Output of a DFT surrogate for real and hypothetical materials (not first-principles results):

ML-r2SCAN meta-GGA run on cubic MnV3Zn3Fe2Ru3 (space group F-43m, No. 216) finished: shear modulus μ = 73 GPa
ML-r2SCAN with HSE06 band edges run on monoclinic BiSbO4 (space group C2/c, No. 15), selenium atom occupying an antimony lattice site (Se(Sb)), at the defect's most favorable μ limit (remark: further charges may be stable) finished: defect formation energy E^f for a mid-gap Fermi level = 1.2 eV
ML-r2SCAN+rVV10 run on tetragonal CuGaSe2(101) covered by orthorhombic CoGe2(201), lattice match 2 (remark: this method failed a lab check) finished: work of separation = 1.1 J/m2
ML-r2SCAN meta-GGA run on rhombohedral BaHfSi2O7 (space group R3, No. 146) finished: average linear thermal expansion coefficient at 300 K = 4 ppm/K
ML-r2SCAN meta-GGA run on tetragonal Ba2ScNbO6 (space group I4/m, No. 87), (1 0 1) surface, from the bulk band edges finished: VBM depth below vacuum = 3.9 eV
ML-r2SCAN meta-GGA run on Mo3Mn on amorphous HfO2 (remark: a learned potential made the glass) finished: rigid work of separation = 2.8 J/m2
ML-r2SCAN+rVV10 run on orthorhombic VOF3 (space group Pca21, No. 29) finished: predicted band gap Eg = 3.5 eV
an ML model of a dielectric-dependent hybrid + spin-orbit coupling run on LaSc0.75In0.25O3/PbZr0.75Sn0.25O3 on KTaO3(001) (remark: this method failed a lab check) finished: valence band lineup (LaSc0.75In0.25O3 measured from PbZr0.75Sn0.25O3) = -0.7 eV